Q: What does ML-HSE06 + spin-orbit coupling give for the Ge₀.₉₃₇₅Sn₀.₀₆₂₅/GaAs₀.₃₇₅Sb₀.₆₂₅ interface, strained to Si₀.₀₃₁₂₅Ge₀.₉₆₈₇₅ (110) (remark: this method failed a lab check)?
A: The band offset VBM(Ge₀.₉₃₇₅Sn₀.₀₆₂₅) − VBM(GaAs₀.₃₇₅Sb₀.₆₂₅) is -0.1 eV.

Task: estimate the ML-HSE06 + spin-orbit coupling result for In0.3125Al0.0625Ga0.625P/GaAs0.8125P0.1875 on ZnSe(001) (remark: this method failed a lab check).
Answer: band offset VBM(In₀.₃₁₂₅Al₀.₀₆₂₅Ga₀.₆₂₅P) − VBM(GaAs₀.₈₁₂₅P₀.₁₈₇₅) -0.4 eV

Task: estimate the ML-HSE06 + spin-orbit coupling result for the In₀.₁₈₇₅Ga₀.₈₁₂₅As₀.₁₈₇₅Sb₀.₈₁₂₅/In₀.₅Al₀.₅As interface, strained to InP (001) (remark: this method failed a lab check).
Answer: band offset VBM(In₀.₁₈₇₅Ga₀.₈₁₂₅As₀.₁₈₇₅Sb₀.₈₁₂₅) − VBM(In₀.₅Al₀.₅As) 1.1 eV

Q: What does ML-HSE06 + spin-orbit coupling give for the In₀.₃₁₂₅Ga₀.₆₈₇₅Sb/In₀.₂₅Al₀.₇₅As₀.₄₃₇₅Sb₀.₅₆₂₅ interface, strained to GaSb (001) (remark: this method failed a lab check)?
A: The band offset VBM(In₀.₃₁₂₅Ga₀.₆₈₇₅Sb) − VBM(In₀.₂₅Al₀.₇₅As₀.₄₃₇₅Sb₀.₅₆₂₅) is 0.6 eV.

Task: estimate the ML-HSE06 + spin-orbit coupling result for the Si₀.₀₆₂₅Ge₀.₉₃₇₅/ZnSe₀.₉₃₇₅Te₀.₀₆₂₅ interface, strained to Ge (110) (remark: this method failed a lab check).
Answer: band offset VBM(Si₀.₀₆₂₅Ge₀.₉₃₇₅) − VBM(ZnSe₀.₉₃₇₅Te₀.₀₆₂₅) 1.4 eV

Task: estimate the ML-HSE06 + spin-orbit coupling result for the ZnSe/Si₀.₈₇₅Sn₀.₁₂₅ interface, strained to Si₀.₇₅Ge₀.₂₅ (001) (remark: this method failed a lab check).
Answer: band offset VBM(ZnSe) − VBM(Si₀.₈₇₅Sn₀.₁₂₅) -1.0 eV

Q: What does ML-HSE06 + spin-orbit coupling give for the Al₀.₃₁₂₅Ga₀.₆₈₇₅As₀.₉₃₇₅P₀.₀₆₂₅/AlAs₀.₆₈₇₅Sb₀.₃₁₂₅ interface, strained to GaAs (001) (remark: this method failed a lab check)?
A: The band offset VBM(Al₀.₃₁₂₅Ga₀.₆₈₇₅As₀.₉₃₇₅P₀.₀₆₂₅) − VBM(AlAs₀.₆₈₇₅Sb₀.₃₁₂₅) is -0.3 eV.

Q: What does ML-HSE06 + spin-orbit coupling give for the In₀.₁₈₇₅Ga₀.₈₁₂₅As₀.₅P₀.₅/AlAs interface, strained to GaAs (001) (remark: this method failed a lab check)?
A: The band offset VBM(In₀.₁₈₇₅Ga₀.₈₁₂₅As₀.₅P₀.₅) − VBM(AlAs) is 0.4 eV.